* O-terminated diamond(100) with a Ti3Ga overlayer: ML-r2SCAN with HSE06 band edges (remark: this method failed a lab check) electron barrier 2.86 eV
* ThRhAl2 (Cmcm), (131) surface: ML-r²SCAN work function 3.78 eV
* Mo2Hg3Sn15Fe2Cl48 (C2/m): ML-r2SCAN+U+rVV10 hole mass 7.1 m_e
* La2Ca2B5C5 (Ima2): ML-r²SCAN bulk modulus 121 GPa
* PtAlTaO6 (Pmma): ML-r²SCAN estimated band gap 1.27 eV
* Sm2SiBi (Cmcm): ML-r²SCAN formation energy -0.94 eV per atom
* PuHBr2 (R3m): ML-HSE06 estimated band gap 3.06 eV
* PdZr/amorphous ZrO2 gate stack: ML-r²SCAN (remark: a learned potential made the glass) unrelaxed work of separation 3.51 J/m²
* Cd0.0625Mg0.9375Se0.6875Te0.3125/In0.0625Al0.9375Sb heterojunction, pseudomorphic on In0.875Al0.125As(001): ML-HSE06 with spin–orbit coupling (remark: this method failed a lab check) hole barrier from the first layer into the second -1.62 eV
* Zn2Te2O7 (P1), at 300 K: ML-r²SCAN isotopically pure lattice thermal conductivity 2.16 W/(m K)
* Hg2NbSc2O7 (C2): ML-r2SCAN+U and HSE06 static dielectric constant 22.1
* WTi (Fd-3m), (111) surface plane: ML-r²SCAN work function 3.20 eV
* zircon-type TbAsO4(110)/orthorhombic AlInN2(010) [wurtzite (10-10)]: ML-r2SCAN+rVV10 (remark: this method failed a lab check) work of separation 1.16 J/m²
* CuZn(110) on top of LiNbO3(11−20): ML-r2SCAN+rVV10 with HSE06 band edges electron barrier 0.75 eV
* Na3CaY3Te7 (R3m), Na on Y's site: ML-HSE06 (remark: further charges may be stable) transition level above valence band (0/-1) 0.03 eV
* Sr3MoSe5 (P2/c): ML-r2SCAN+rVV10 estimated band gap 0.06 eV